Er5Mn4Si14 (P21/c); ML-r2SCAN; formation energy -0.52 eV per atom
Zn3TeSe2S4 (Cmm2); ML-r2SCAN+rVV10; formation energy -0.46 eV per atom
Sc4PdCo2 (R-3m); ML-r2SCAN; formation energy -0.39 eV per atom
KGeAs (R3m); ML-HSE06+D3; formation energy -0.37 eV per atom
Mg2ScY (Fm-3m); ML-r2SCAN; formation energy -0.05 eV per atom
Hf3Hg2B5 (P-3m1); ML-r2SCAN; formation energy -0.76 eV per atom
V7Ti16MnO40 (P1); ML-r2SCAN+U; formation energy -3.03 eV per atom
dirubidium oxide (Pnma); ML-r2SCAN+rVV10; formation energy -1.11 eV per atom